These calculated values have been blurred a little, so none is exact

With approximate HSE06, we obtain for a barium-for-hafnium substitution adjacent to a tin-for-hafnium substitution in monoclinic hafnia an Eb (positive if bound) for EF at midgap of 0.05 eV.
With approximate HSE06, we obtain for a carbon-for-oxygen substitution adjacent to a germanium-for-aluminum substitution in alpha-aluminum oxide in #167 an Eb (positive if bound) for C_O²⁻ + Ge_Al⁺ → (C_O–Ge_Al)⁻ of 2.77 eV.
With approximate HSE06, we obtain for Nb on W's site next to interstitial H in 2H-WS2 in P63/mmc an Eb (positive if bound) for EF at midgap of 0.46 eV.
With approximate HSE06, we obtain for a beryllium-for-gallium substitution adjacent to the lithium interstitial in monoclinic gallium(III) oxide an Eb (positive if bound) for Be_Ga⁻ + Li_i⁺ → (Be_Ga–Li_i)⁰ of 0.78 eV.
With approximate HSE06, we obtain for an arsenic-for-nitrogen substitution adjacent to a calcium-for-gallium substitution in α-gallium(III) nitride (remark: As_N–Ca_Ga can rearrange into a lower defect) an Eb (positive if bound) for neutral defects of 0.66 eV.
With approximate HSE06, we obtain for Al on Si's site next to B on Si's site in 3C-SiC in F-43m (remark: Al_Si(0) may not be converged) an Eb (positive if bound) for neutral defects of 0.14 eV.
Calculations on a magnesium-for-scandium substitution adjacent to a scandium vacancy in cubic scandia in #206 with approximate HSE06 (remark: the host may rearrange around v_Sc(+1)) yield an Eb (positive if bound) for Mg_Sc⁻ + V_Sc⁺ → (Mg_Sc–V_Sc)⁰ of 0.8 eV.
Calculations on the hydrogen interstitial adjacent to the hydrogen interstitial in wurtzite beryllia in #186 with approximate HSE06 yield an Eb (positive if bound) for EF at the CBM of 0.15 eV.
With approximate HSE06, we obtain for a gallium-for-indium substitution adjacent to a germanium-for-indium substitution in bixbyite indium(III) oxide an Eb (positive if bound) for neutral defects of 0.04 eV.
Calculations on Ga on Cd's site next to a vacancy of Cd in zinc-blende CdTe in F-43m with approximate HSE06 yield an Eb (positive if bound) for Ga_Cd⁺ + V_Cd²⁻ → (Ga_Cd–V_Cd)⁻ of 0.18 eV.
With approximate HSE06, we obtain for a magnesium-for-gallium substitution adjacent to a gallium vacancy in zinc blende gallium(III) arsenide in #216 (remark: Mg_Ga–v_Ga can rearrange into a lower defect; v_Ga can rearrange into a lower defect) an Eb (positive if bound) for EF at the CBM of -0.84 eV.
With approximate HSE06, we obtain for a zinc-for-indium substitution adjacent to the hydrogen interstitial in zinc blende indium(III) phosphide an Eb (positive if bound) for EF at midgap of 1.04 eV.
With approximate HSE06, we obtain for a hafnium-for-zirconium substitution adjacent to a native oxygen interstitial in monoclinic zirconium dioxide an Eb (positive if bound) for neutral defects of -0.08 eV.
Calculations on a carbon-for-nitrogen substitution adjacent to a carbon-for-silicon substitution in β-silicon nitride with approximate HSE06 yield an Eb (positive if bound) for C_N⁻ + C_Si²⁻ → (C_N–C_Si)³⁻ of -0.39 eV.
With approximate HSE06, we obtain for a fluorine-for-oxygen substitution adjacent to a silicon antisite on the hafnium site in zircon-type hafnium orthosilicate (remark: F_O–Si_Hf(-5) can rearrange into a lower defect; some electrons of F_O–Si_Hf(-5) may be the host's own; F_O–Si_Hf(-5) may not be converged; the host may rearrange around F_O(-1)) an Eb (positive if bound) for F_O⁻ + Si_Hf²⁻ + 2 e⁻ → (F_O–Si_Hf)⁵⁻ of -0.22 eV.
With approximate HSE06, we obtain for a nitrogen-for-phosphorus substitution adjacent to the hydrogen interstitial in zinc blende gallium(III) phosphide in #216 an Eb (positive if bound) for EF at midgap of 1.38 eV.
Calculations on a fluorine-for-oxygen substitution adjacent to the hydrogen interstitial in wurtzite zinc(II) oxide in #186 with approximate HSE06 yield an Eb (positive if bound) for neutral defects of 0.02 eV.
With approximate HSE06, we obtain for a gallium-for-magnesium substitution adjacent to a nitrogen-for-oxygen substitution in magnesia in #225 (remark: Ga_Mg–N_O(+4) may not be converged; N_O(+4) may not be converged) an Eb (positive if bound) for EF at the VBM of -0.98 eV.
Calculations on a substitutional oxygen atom adjacent to a substitutional sulfur atom in diamond (carbon) with approximate HSE06 yield an Eb (positive if bound) for O_C⁰ + S_C⁺ → (O_C–S_C)⁺ of 4.3 eV.
With approximate HSE06, we obtain for a fluorine-for-oxygen substitution adjacent to an oxygen vacancy in ordered Hf0.5Zr0.5O2 in #7 (an ordered alloy) an Eb (positive if bound) for F_O⁺ + V_O⁰ → (F_O–V_O)⁺ of -0.12 eV.
Calculations on C on Si's site next to N on O's site in alpha-quartz SiO2 in P3221 with approximate HSE06 yield an Eb (positive if bound) for C_Si⁰ + N_O⁰ → (C_Si–N_O)⁰ of 0.86 eV.
With approximate HSE06, we obtain for a silicon-for-lanthanum substitution adjacent to a silicon-for-lanthanum substitution in hexagonal lanthana an Eb (positive if bound) for Si_La⁺ + Si_La⁺ → (Si_La–Si_La)²⁺ of 0.09 eV.
Calculations on an aluminum-for-boron substitution adjacent to a nitrogen vacancy in h-boron nitride in #194 with approximate HSE06 yield an Eb (positive if bound) for neutral defects of 3.56 eV.
Calculations on a substitutional aluminum atom adjacent to a substitutional antimony atom in diamond cubic silicon in #227 with approximate HSE06 yield an Eb (positive if bound) for neutral defects of 1.64 eV.
Calculations on a tin-for-gallium substitution adjacent to an oxygen vacancy in IGZO in #10 (an ordered alloy) with approximate HSE06 yield an Eb (positive if bound) for Sn_Ga⁺ + V_O⁰ → (Sn_Ga–V_O)⁺ of 1.09 eV.
With approximate HSE06, we obtain for Li on Al's site next to O on N's site in wurtzite AlN in P63mc an Eb (positive if bound) for EF at the CBM of 1.26 eV.
With approximate HSE06, we obtain for a substitutional aluminum atom adjacent to a substitutional sulfur atom in alpha-germanium an Eb (positive if bound) for Al_Ge⁻ + S_Ge⁰ → (Al_Ge–S_Ge)⁻ of 0.81 eV.
Calculations on an oxygen-for-fluorine substitution adjacent to an oxygen-for-fluorine substitution in α-calcium fluoride with approximate HSE06 yield an Eb (positive if bound) for neutral defects of 1.69 eV.
With approximate HSE06, we obtain for a silicon vacancy adjacent to the hydrogen interstitial in zinc blende Si0.5Ge0.5 (an ordered alloy) an Eb (positive if bound) for V_Si⁰ + H_i⁻ → (V_Si–H_i)⁻ of 1.97 eV.
Calculations on a calcium-for-lanthanum substitution adjacent to a nitrogen-for-oxygen substitution in rhombohedral LAO with approximate HSE06 yield an Eb (positive if bound) for Ca_La⁰ + N_O⁴⁺ → (Ca_La–N_O)⁴⁺ of 2 eV.
Calculations on an aluminum vacancy adjacent to the hydrogen interstitial in zinc blende aluminum arsenide in #216 with approximate HSE06 (remark: v_Al–H_i can rearrange into a lower defect; v_Al(+1) can rearrange into a lower defect; v_Al can rearrange into a lower defect) yield an Eb (positive if bound) for EF at the VBM of 1.39 eV.
With approximate HSE06, we obtain for Al on Ge's site next to F on O's site in alpha-quartz GeO2 in P3121 an Eb (positive if bound) for Al_Ge⁰ + F_O⁺ → (Al_Ge–F_O)⁺ of 0.8 eV.